- TbAgSe2: ML-estimated Debye temperature Θ_D ~ 191 kelvin